Machine-learning estimates, not calculations

Crystal & Symmetry & System & Theory & Result \\
\hline
fluorite CaF$_{2}$ & - & $\mathrm{Vac_{Ca}}$–$\mathrm{Zr_{Ca}}$ pair & ML-predicted HSE & E$_{b}$ ($\mathrm{Zr_{Ca}}^{••}$ + $\mathrm{Vac_{Ca}}^{×}$ -> ($\mathrm{Zr_{Ca}}$-$\mathrm{Vac_{Ca}}$)$^{••}$, positive means attraction) 0.51 eV \\
4H-SiC & - & $\mathrm{Pd_{C}}$–$\mathrm{C_{Si}}$ pair & ML-HSE & E$_{b}$ (Fermi level at the valence band maximum, positive means attraction) 2.39 eV \\
θ-Al$_{2}$O$_{3}$ & - & $\mathrm{Ta_{Al}}$–$\mathrm{C_{O}}$ pair & ML-estimated HSE & E$_{b}$ ($\mathrm{C_{O}}^{×}$ + $\mathrm{Ta_{Al}}^{••}$ -> ($\mathrm{C_{O}}$-$\mathrm{Ta_{Al}}$)$^{••}$, positive means attraction) 0.53 eV \\
h-BN & - & $\mathrm{O_{i}}$–$\mathrm{Lu_{B}}$ pair & surrogate HSE & E$_{b}$ ($\mathrm{Lu_{B}}^{×}$ + $\mathrm{O_{i}}$′′ -> ($\mathrm{Lu_{B}}$-$\mathrm{O_{i}}$)′′, positive means attraction) 1.82 eV \\
diamond (C) & - & $\mathrm{Ni_{i}}$–$\mathrm{Ge_{C}}$ pair & surrogate HSE & E$_{b}$ (neutral pair from neutral constituents, positive means attraction) 0.24 eV \\
aluminum nitride (AlN) & - & $\mathrm{Fe_{i}}$–$\mathrm{Br_{N}}$ pair & ML-estimated HSE & E$_{b}$ ($\mathrm{Br_{N}}^{••}$ + $\mathrm{Fe_{i}}^{••}$ -> ($\mathrm{Br_{N}}$-$\mathrm{Fe_{i}}$)$^{••••}$, positive means attraction) -1.83 eV \\
hafnium oxide (HfO$_{2}$) & Pca2$_{1}$, #29 & $\mathrm{C_{i}}$–$\mathrm{Ca_{Hf}}$ pair & surrogate HSE & E$_{b}$ (neutral pair from neutral constituents, positive means attraction) 5.3 eV \\
c-In$_{2}$O$_{3}$ & - & $\mathrm{Mg_{In}}$–$\mathrm{Ba_{In}}$ pair & ML-estimated HSE & E$_{b}$ ($\mathrm{Ba_{In}}^{×}$ + $\mathrm{Mg_{In}}$′ -> ($\mathrm{Ba_{In}}$-$\mathrm{Mg_{In}}$)′, positive means attraction) 0.58 eV \\
quartz (SiO$_{2}$) & P3$_{2}$21, #154 & $\mathrm{Sb_{Si}}$–$\mathrm{As_{Si}}$ pair & ML-estimated HSE & E$_{b}$ (Fermi level at the valence band maximum, positive means attraction) -0.92 eV \\
ordered Hf$_{0.5}$Zr$_{0.5}$O$_{2}$ & Pc, #7 & $\mathrm{F_{i}}$–$\mathrm{Vac_{Zr}}$ pair, modeled as an ordered alloy & estimated HSE & E$_{b}$ ($\mathrm{Vac_{Zr}}^{×}$ + $\mathrm{F_{i}}$′ -> ($\mathrm{Vac_{Zr}}$-$\mathrm{F_{i}}$)′, positive means attraction) 2.05 eV \\
zinc-blende InP & F-43m & Ga on P's site next to Si on In's site & surrogate HSE & E$_{b}$ ($\mathrm{Ga_{P}}$′′ + $\mathrm{Si_{In}}^{•}$ -> ($\mathrm{Ga_{P}}$-$\mathrm{Si_{In}}$)′, positive means attraction) 1 eV \\
gallium arsenide (GaAs) & - & $\mathrm{F_{As}}$–$\mathrm{As_{Ga}}$ pair & ML-HSE & E$_{b}$ (neutral pair from neutral constituents, positive means attraction) 2.06 eV \\